ML estimates for materials that may not exist (not first-principles results)

At the ML-DFT (r2SCAN) level, CsSr2Li3Hf2F16 (R-3m) shows an effective mass of holes of 14.1 m_e.

At the ML-r2SCAN+rVV10 level, Ge2 I2 Se1 (R-3m) shows an effective mass of holes of 0.47 m_e.